P42/mnm FeF2(110) on F-43m AgI(100) by ML-r2SCAN+rVV10 with HSE06 band edges → band offset VBM(FeF2) − VBM(AgI) -0.1 eV
cubic SrO (100)/cubic ErNiSb (110) by ML-r2SCAN+rVV10 with HSE06 band edges (remark: 4f levels left out) → band offset VBM(SrO) − VBM(ErNiSb) -3.5 eV
Pnma YAlO3(110) on R-3 BaSnF6(01-12) by ML-r2SCAN+rVV10 with HSE06 band edges → band offset VBM(YAlO3) − VBM(BaSnF6) 3.3 eV
cubic GaAs (110)/trigonal CaMg2Sb2 (0001) by ML-r2SCAN+rVV10 with HSE06 band edges → band offset VBM(GaAs) − VBM(CaMg2Sb2) -0.3 eV
P63/mmc K3P(0001) on Fd-3m Si(100) by ML-r2SCAN+rVV10 with HSE06 band edges → band offset VBM(K3P) − VBM(Si) -0.1 eV
Fm-3m Li2O(111) on Cmc21 Si2N2O(110) by ML-r2SCAN+rVV10 with HSE06 band edges → band offset VBM(Li2O) − VBM(Si2N2O) 0.0 eV
P-43m Cu3VSe4(100) on P4/nmm LaSF(001) by ML-r2SCAN+rVV10 with HSE06 band edges → band offset VBM(Cu3VSe4) − VBM(LaSF) 1.4 eV
Fm-3m MgS(100) on P-43m Cu3TaSe4(100) by ML-r2SCAN+rVV10 with HSE06 band edges → band offset VBM(MgS) − VBM(Cu3TaSe4) -0.6 eV